Estimates, from a fitted model

# ML-estimated linear thermal expansivity [10⁻⁶/K]
Si2BHSe6 (#2) = 16.9
Ir0.16Rh0.84 = 8.0
Na0.98Fe0.59Co0.41O2 = 9.5
YCuSb2 = 15.4
Hf10Si6C = 8.5
I41/amd In0.05Sn0.95 = 21.2